Output of a DFT surrogate

formula  theory  ΦBn [eV]
silica(0001) (quartz structure) covered by lead(111)  ML-r2SCAN+rVV10 with HSE06 band edges  1.85
BaO-terminated barium stannate (001) (cubic perovskite type) covered by osmium(0001)  ML-r2SCAN+rVV10 with HSE06 band edges  -0.06
indium tantalate (010) (wolframite type) covered by lead(111)  ML-r2SCAN+rVV10 with HSE06 band edges  1.93
gallium nitride (10−10) (wurtzite type) covered by gold(111)  ML-r2SCAN+rVV10 with HSE06 band edges  1.59
yttrium oxide (110) (bixbyite type) covered by lead(111)  ML-r2SCAN+rVV10 with HSE06 band edges  2.36
Tl(0001) on HfO2(001) (baddeleyite structure)  ML-r2SCAN+rVV10 with HSE06 band edges  1.36
gallium nitride (11−20) (wurtzite type) covered by potassium(110)  ML-r2SCAN+rVV10 with HSE06 band edges  0.61
zinc gallate (001) (spinel type) covered by tantalum(110)  ML-r2SCAN+rVV10 with HSE06 band edges  0.31
Cr(110) on SrSnO3(001) (orthorhombic perovskite structure)  ML-r2SCAN+rVV10 with HSE06 band edges  -0.25
tantalum pentoxide (111) (B-type pentoxide type) covered by molybdenum(110)  ML-r2SCAN+rVV10 with HSE06 band edges  0.82
zirconia(111) (baddeleyite structure) covered by antimony(0001)  ML-r2SCAN+rVV10 with HSE06 band edges  1.63
yttrium orthovanadate (110) (zircon type) covered by tin(100)  ML-r2SCAN+rVV10 with HSE06 band edges  0.30
zirconium silicate (101) (zircon type) covered by titanium nitride (001)  ML-r2SCAN+rVV10 with HSE06 band edges  2.11
sodium oxide (110) (antifluorite type) covered by palladium(111)  ML-r2SCAN+rVV10 with HSE06 band edges  1.42
tungsten trioxide (001) (monoclinic tungsten trioxide type) covered by zirconium(0001)  ML-r2SCAN+rVV10 with HSE06 band edges  0.06
tungsten trioxide (−101) (monoclinic tungsten trioxide type) covered by lead(111)  ML-r2SCAN+rVV10 with HSE06 band edges  0.08
lithium gallate (100) (β-NaFeO2 type) covered by Cu3Au(111)  ML-r2SCAN+rVV10 with HSE06 band edges  2.05
Rh(001) on SrF2(110) (fluorite structure)  ML-r2SCAN+rVV10 with HSE06 band edges  4.15
thorium dioxide (110) (fluorite type) covered by tin(100)  ML-r2SCAN+rVV10 with HSE06 band edges  2.66
strontium oxide (001) (rock salt type) covered by zinc(0001)  ML-r2SCAN+rVV10 with HSE06 band edges  2.18
silicon carbide (110) (zinc blende structure) covered by ruthenium aluminide (110)  ML-r2SCAN+rVV10 with HSE06 band edges  0.68
aluminum phosphate (10−12) (berlinite type) covered by sodium(110)  ML-r2SCAN+rVV10 with HSE06 band edges  1.50
Tl(0001) on KCl(001) (rock salt structure)  ML-r2SCAN+rVV10 with HSE06 band edges  2.54
Hf-terminated strontium hafnate (101) (orthorhombic perovskite type) covered by tin(100)  ML-r2SCAN+rVV10 with HSE06 band edges  2.40